ML-r2SCAN gives a Ga₃Zn electrode on a-Al₂O₃, with 2 interfacial O atoms per nm² (remark: a learned potential made the glass) a unrelaxed work of separation of 1.61 J/m².
ML-r2SCAN predicts that a TaY electrode on a-ZrO₂, with 2 interfacial O atoms per nm² (remark: a learned potential made the glass) has a unrelaxed work of separation of 4.38 J/m².
ML-r2SCAN gives a NbBe electrode on a-SiO₂ (remark: a learned potential made the glass) a unrelaxed work of separation of 2.25 J/m².
ML-r2SCAN gives RuZn on amorphous Al2O3 with 2 O/nm² between them (remark: a learned potential made the glass) a unrelaxed work of separation of 1.79 J/m².
ML-r2SCAN gives Sb3Hf on amorphous HfO2 (remark: a learned potential made the glass) a unrelaxed work of separation of 1.06 J/m².
ML-r2SCAN predicts that a crystalline Nb₃ScN₄ electrode on a-Al₂O₃ (remark: a learned potential made the glass) has a unrelaxed work of separation of 1.38 J/m².
ML-r2SCAN predicts that a Ta₃Mo electrode on a-HfSiO₄ (remark: a learned potential made the glass) has a unrelaxed work of separation of 2.18 J/m².
ML-r2SCAN gives a crystalline AlMo electrode on a-HfO₂ (remark: a learned potential made the glass) a unrelaxed work of separation of 2.43 J/m².
ML-r2SCAN predicts that a crystalline Hf₃Ta electrode on a-Al₂O₃ (remark: a learned potential made the glass) has a unrelaxed work of separation of 4.10 J/m².
ML-r2SCAN gives a Sn₃Fe electrode on a-SiO₂ (remark: a learned potential made the glass) a unrelaxed work of separation of 0.04 J/m².
ML-r2SCAN gives a Sn₃Ru electrode on a-ZrO₂ (remark: a learned potential made the glass) a unrelaxed work of separation of 0.35 J/m².
ML-r2SCAN gives a Ni₃Pt electrode on a-HfO₂, with 2 interfacial O atoms per nm² (remark: a learned potential made the glass) a unrelaxed work of separation of 2.26 J/m².